Estimated by a model fitted to DFT

When a film of CuPd(110) on N-terminated tungsten carbide-type TaN(10−12) is calculated with ML-r2SCAN+rVV10 (remark: this method has passed no lab check, and failed one on pairs that react), the reversible work per unit area to separate the interface into two free surfaces is 2.14 J m⁻².

We ran ML-r2SCAN+rVV10 on I41/amd Mo2N(001) on C2/m CuAl(11-2) and found that its work per unit area to separate the interface into two free surfaces is 2.75 J m⁻².

We ran ML-r2SCAN+rVV10 on the ZrPtGe(001)/PrH₂(111) interface and found that its work per unit area to separate the interface into two free surfaces is 2.55 J m⁻².

We ran ML-r2SCAN+rVV10 on the Ni₃Sn₄(001)/Cr(100) interface and found that its work per unit area to separate the interface into two free surfaces is 3.5 J m⁻².

When the Li₃PO₄(100)/AlNbO₄(20-1) interface is calculated with ML-r2SCAN+rVV10, the work per unit area to separate the interface into two free surfaces is 0.48 J m⁻².

When Fd-3m LaPt2(111) on P6/mmm YSi2(10-10) is calculated with ML-r2SCAN+rVV10, the work per unit area to separate the interface into two free surfaces is 2.8 J m⁻².

We ran ML-r2SCAN+rVV10 on I4/mmm ZrH2(101) on P-3m1 Zr5Te6(10-10) and found that its work per unit area to separate the interface into two free surfaces is 1.24 J m⁻².

When the Co₂B(101)/RuSi(110) interface is calculated with ML-r2SCAN+rVV10 (remark: this method failed a lab check: work of separation), the work per unit area to separate the interface into two free surfaces is 4.61 J m⁻².

When the ZrW₂(110)/Na(110) interface is calculated with ML-r2SCAN+rVV10, the work per unit area to separate the interface into two free surfaces is 1.52 J m⁻².

When the CdTe(110)/HgCdTe₂(112) [zincblende (110)] interface is calculated with ML-r2SCAN+rVV10, the work per unit area to separate the interface into two free surfaces is 0.72 J m⁻².

We ran ML-r2SCAN+rVV10 on I4/mmm WSi2(110) on Pbcm CaNb2O4(010) (remark: this method failed a lab check: work of separation) and found that its work per unit area to separate the interface into two free surfaces is 1.36 J m⁻².

When the bcc W(111)/KMgH₃(110) interface is calculated with ML-r2SCAN+rVV10 (remark: this method failed a lab check: work of separation), the work per unit area to separate the interface into two free surfaces is 1.89 J m⁻².

When Pnma Ni2Si(001) on Pm-3m HoRh(100) is calculated with ML-r2SCAN+rVV10, the work per unit area to separate the interface into two free surfaces is 4.54 J m⁻².

When P63/mmc Dy(0001) on R-3m HgIn(01-12) is calculated with ML-r2SCAN+rVV10, the work per unit area to separate the interface into two free surfaces is 2.21 J m⁻².

When Fm-3m Na2O(110) on R-3m KPrO2(10-14) is calculated with ML-r2SCAN+rVV10, the work per unit area to separate the interface into two free surfaces is 0.78 J m⁻².

When the BaTe₃(001)/Ag₂ZnSnS₄(001) interface is calculated with ML-r2SCAN+rVV10, the work per unit area to separate the interface into two free surfaces is 0.4 J m⁻².